These calculated values have been blurred a little, so none is exact.

Using approximate r²SCAN, we find that the binding energy (positive if they attract) (Sr_Hf(+2) + Y_Hf(0) → Sr_Hf–Y_Hf(+2)) for the complex formed by a strontium substitutional on hafnium and an yttrium substitutional on hafnium (SrHf–YHf) in o-HfO2 (Pca2_1, No. 29) (remark: the host may rearrange around Sr_Hf–Y_Hf(+2); the host may rearrange around Sr_Hf(+2)) is about 0.03 eV.
For the metastable transition level above valence band (+2/+1) for C on N's site next to C on N's site in Si2N2O (Cmc21), the approximate r²SCAN value is about -0.35 eV.
As for the Ge/Si(001) heterostructure with an interfacial Ge or Si atom replaced by B (1.69×10¹⁴ per cm²), the segregation energy (from the interior of Ge) with approximate r²SCAN comes out at about 0.14 eV.
The approximate r²SCAN value of the segregation energy at the deepest site for Au-doped Ni at 400 K is about -0.90 eV.
Estimated binding energy (positive if they attract) (N_O(0) + v_O(+1) → N_O–v_O(+1)) for N on O's site next to a vacancy of O in α-quartz GeO2 (P3121) (remark: N_O–v_O(+1) has rearranged away from the named sites) (approximate r²SCAN): 2.8 eV.
We report the approximate r²SCAN lowest energy found relative to the nearest pair (charge 0, 4.09 Å apart) for the complex formed by a nitrogen substitutional on oxygen and a silicon substitutional on gallium (NO–SiGa) in monoclinic GaInO4Zn (P2/m, No. 10, an ordered alloy) as about 0.26 eV.
Approximate r2SCAN with HSE06 band edges puts the electron barrier for ScSi in contact with Si(100), with segregated Zn (remark: this method failed its lab check) at about -0.07 eV.
